Neural-network predictions for real and hypothetical materials (not simulated directly):

According to ML-r2SCAN, tetragonal RbAgC₂ (rubidium silver carbide) in P4/mmm has a cohesion energy of 4.45 eV per atom.

According to ML-r2SCAN, orthorhombic Y₁₈Sc₄Tl₃SnS₁₄ in Cmcm has a cohesion energy of 5.32 eV per atom.

According to ML-r2SCAN, Zn5InFeO8 in P21/m has a cohesion energy of 4.10 eV per atom.

According to ML-r2SCAN, SrMg2WN4 in P-1 has a cohesion energy of 5.09 eV per atom.

At the ML-r2SCAN level, orthorhombic La₄Nb₄V₃Ag₇O₂₇ in Pmn2₁ shows a cohesion energy of 5.82 eV per atom.

According to ML-r2SCAN+rVV10, GaSnTaO6 in P312 has a cohesion energy of 5.99 eV per atom.

At the ML-r2SCAN level, tetragonal Pt₇SnGe₂ (platinum tin germanide) in I4/mmm shows a cohesion energy of 5.54 eV per atom.

According to ML-r2SCAN, SrNi5Zn7 in Imm2 has a cohesion energy of 2.91 eV per atom.

According to ML-r2SCAN, AgC2Se4 in Fd-3m has a cohesion energy of 3.61 eV per atom.

At the ML-r2SCAN level, trigonal Mg₁₅Zr₁₂Sc₈As₂N₃ in P3 shows a cohesion energy of 4.17 eV per atom.

At the ML-r2SCAN+rVV10 level, monoclinic CsK(NH₂)₂ in Pm shows a cohesion energy of 2.98 eV per atom.

At the ML-r2SCAN+rVV10 level, monoclinic Y₄Bi₂As₅ (yttrium bismuth arsenide) in C2/m shows a cohesion energy of 4.62 eV per atom.

At the ML-r2SCAN level, tetragonal Ba₆Sr₅B₄Rh₁₆ in I4̄2d shows a cohesion energy of 4.62 eV per atom.

At the ML-r2SCAN level, Sr5TiMg6 in Immm shows a cohesion energy of 1.92 eV per atom.

At the ML-r2SCAN level, tetragonal Ba₃SiS₅ in P4/mbm shows a cohesion energy of 4.88 eV per atom.

According to ML-r2SCAN+rVV10, rhombohedral SrScAgTeSe₂ in R3m has a cohesion energy of 4.36 eV per atom.